Estimated by a model fitted to DFT

crystal	method	work of separation [J/m^2]
film of Fm$\bar{3}$m SnTe(100) on Pnnm CaBr$_2$(010)	estimated r2SCAN+rVV10	0.32
film of P4/nmm PrOBr(001) on P6$_3$/mmc SrIn$_2$P$_2$(0001)	estimated r2SCAN+rVV10	0.45